These calculated values have been blurred a little, so none is exact.

Method: approximate PBE0; property: (−/2−) charge transition level below the CBM; structure: a pair made of an O vacancy defect and an Al substitutional on Si (VO–AlSi) in Si2N2O (Cmc21, orthorhombic) (remark: at or just beyond a band edge in HSE06); value: about 0.5 eV.
Approximate HSE06 with spin–orbit coupling | GaAs0.875P0.125/In0.125Ga0.875As on GaAs(001) | valence band offset E_v(GaAs0.875P0.125) − E_v(In0.125Ga0.875As) | 0.04 eV
This section concerns VCo2Ga on ZnO (0001) (remark: this method failed its lab check), whose hole Schottky barrier in approximate r2SCAN with HSE06 band edges is 2.8 eV.
The entry for Ni-vacancy-assisted migration of Ni-site Ag in Ni records the approximate r2SCAN Q_d as about 2.59 eV.
The (2+/+) charge transition level above the VBM that approximate r2SCAN assigns to a Ga interstitial (Ga_i) in GaN is 1.96 eV.
As for P substituting for Si in atomic plane 1 of the interface between amorphous Ti0.33(Si,Ge)0.67 and Si0.5Ge0.5 (site 1, coordinated by 2 Ge and 2 Si, sample 2), the change in n-type Schottky barrier height with approximate HSE06 (VASP, unrelaxed, k points: 2, spin: True) comes out at -0.52 eV.
Checked the approximate r2SCAN ΔE_m for 3D migration for Mg migration by the interstitial mechanism in In2O3 (Ia-3, bixbyite, charge +2) and got about 0.92 eV.
The approximate r2SCAN+rVV10 with HSE06 band edges data give the conduction band offset E_c(Y2Ti2O7) − E_c(ScAlN2) for Y2Ti2O7 (110) [Fd-3m] on top of ScAlN2 (110) [Pmc21] [wurtzite (10-10)] as about -1.68 eV.
In this work, the (+/−) charge transition level above the VBM for Sn on Al's site in α-Al2O3 (R-3c) at the approximate PBE0 level is about 6.3 eV.
According to approximate PBE0, the (2+/+) charge transition level above the VBM for a pair made of an O interstitial and a Ti substitutional on Zr (O_i–Ti_Zr) in monoclinic ZrO2 equals about 1.96 eV.
With the approximate HSE06 functional, the metastable (0/−) charge transition level below the CBM for Sr on Zr's site next to Ti on Zr's site in monoclinic ZrO2 (P21/c) (remark: the host may rearrange around Sr_Zr–Ti_Zr(0)) works out to 3.4 eV.
For the In0.125Al0.875As0.875Sb0.125/Ga0.8125Al0.1875As heterojunction on GaAs(001), approximate HSE06 with spin–orbit coupling gives the conduction band offset E_c(Al0.1875Ga0.8125As) − E_c(In0.125Al0.875As0.875Sb0.125) as 0.18 eV.
